Neural-network predictions

amorphous Al49O34La17 oxynitride with 12% N
functional: ML-r2SCAN+rVV10
remark: a learned potential made the glass
modulus of elasticity: 113 GPa

amorphous Sb32Se39S29
functional: ML-r2SCAN+rVV10
remark: a learned potential made the glass
modulus of elasticity: 19.6 GPa

amorphous 96.4SiO2-3.6B2O3 (mol%)
functional: ML-r2SCAN+rVV10
remark: a learned potential made the glass
modulus of elasticity: 62 GPa

amorphous Bi52Ti41Fe7 oxide
functional: ML-r2SCAN+rVV10
remark: a learned potential made the glass
modulus of elasticity: 72 GPa

amorphous 40.4ZrO2-27.7HfO2-25.5BaO-6.4Nb2O5 (mol%)
functional: ML-r2SCAN+rVV10
remark: a learned potential made the glass
modulus of elasticity: 91 GPa

amorphous Si0.91Zr0.09O0.255N1.163
functional: ML-r2SCAN+rVV10
remark: a learned potential made the glass
modulus of elasticity: 214 GPa

amorphous Si73C27 (mass density 3.084 g cm⁻³)
functional: ML-r2SCAN+rVV10
remark: a learned potential made the glass
modulus of elasticity: 227 GPa

amorphous 67GeO2·33TiO2
functional: ML-r2SCAN+rVV10
remark: a learned potential made the glass
modulus of elasticity: 57 GPa

amorphous W35In33Zn32 oxide
functional: ML-r2SCAN+rVV10
remark: a learned potential made the glass
modulus of elasticity: 68 GPa

amorphous 77.5MgO-17.8SnO2-4.7Al2O3 (mol%)
functional: ML-r2SCAN+rVV10
remark: a learned potential made the glass
modulus of elasticity: 132 GPa

amorphous La46Ta27Mg16Hf11 oxide
functional: ML-r2SCAN+rVV10
remark: a learned potential made the glass
modulus of elasticity: 96 GPa

amorphous Ni43Fe45B12
functional: ML-DFT (r2SCAN)
remark: a learned potential made the glass; the modulus is about 15% above a fully relaxed glass's
modulus of elasticity: 141 GPa

amorphous 33.3La2O3-61.1HfO2-5.6Bi2O3 (mol%)
functional: ML-r2SCAN+rVV10
remark: a learned potential made the glass
modulus of elasticity: 97 GPa

amorphous Ge28Se48Te24
functional: ML-r2SCAN+rVV10
remark: a learned potential made the glass
modulus of elasticity: 16.4 GPa

amorphous Si58Zr32Al10 oxide
functional: ML-r2SCAN+rVV10
remark: a learned potential made the glass
modulus of elasticity: 79 GPa

amorphous Sb16Te32Se52
functional: ML-r2SCAN+rVV10
remark: a learned potential made the glass
modulus of elasticity: 18.0 GPa

amorphous 78.7SnO2-14.9ZrO2-6.4Ga2O3 (mol%)
functional: ML-r2SCAN+rVV10
remark: a learned potential made the glass
modulus of elasticity: 130 GPa

amorphous C61Fe39 (mass density 2.296 g cm⁻³)
functional: ML-r2SCAN+rVV10
remark: a learned potential made the glass
modulus of elasticity: 227 GPa

amorphous 75.5Al2O3-20.6B2O3-3.9SiO2 (mol%)
functional: ML-r2SCAN+rVV10
remark: a learned potential made the glass
modulus of elasticity: 137 GPa

amorphous 66.3SnO2-25BaO-8.7Ga2O3 (mol%)
functional: ML-r2SCAN+rVV10
remark: a learned potential made the glass
modulus of elasticity: 88 GPa

amorphous Zr23As13S41Te23
functional: ML-r2SCAN+rVV10
remark: a learned potential made the glass
modulus of elasticity: 31.4 GPa

amorphous 69Nb2O5-31Al2O3 (mol%)
functional: ML-r2SCAN+rVV10
remark: a learned potential made the glass
modulus of elasticity: 80 GPa

amorphous Hf41Bi59 (mass density 1.698 g cm⁻³)
functional: ML-r2SCAN+rVV10
remark: a learned potential made the glass
modulus of elasticity: 44.8 GPa

amorphous 36GeO2-27WO3-20ZnO-17ZrO2 (mol%)
functional: ML-r2SCAN+rVV10
remark: a learned potential made the glass
modulus of elasticity: 57 GPa

amorphous Ga37Si37Te26
functional: ML-r2SCAN+rVV10
remark: a learned potential made the glass
modulus of elasticity: 65 GPa

amorphous Ge54Te46
functional: ML-r2SCAN+rVV10
remark: a learned potential made the glass
modulus of elasticity: 32.8 GPa

amorphous Ge25As11Te35Cu29
functional: ML-r2SCAN+rVV10
remark: a learned potential made the glass
modulus of elasticity: 36.9 GPa

amorphous Co43Nb33Ge24 oxide
functional: ML-r2SCAN+rVV10
remark: a learned potential made the glass
modulus of elasticity: 74 GPa

amorphous 65.3HfO2-31.1TiO2-3.6Ta2O5 (mol%)
functional: ML-r2SCAN+rVV10
remark: a learned potential made the glass
modulus of elasticity: 139 GPa

amorphous 59.2Ta2O5-17.5Bi2O3-17.5Al2O3-5.8TiO2 (mol%)
functional: ML-r2SCAN+rVV10
remark: a learned potential made the glass
modulus of elasticity: 86 GPa

amorphous Fe40Co28Ta21B11
functional: ML-DFT (r2SCAN)
remark: a learned potential made the glass; the modulus is about 15% above a fully relaxed glass's
modulus of elasticity: 165 GPa

amorphous 71TeO2-21.5CaO-7.5Y2O3 (mol%)
functional: ML-r2SCAN+rVV10
remark: a learned potential made the glass
modulus of elasticity: 47.9 GPa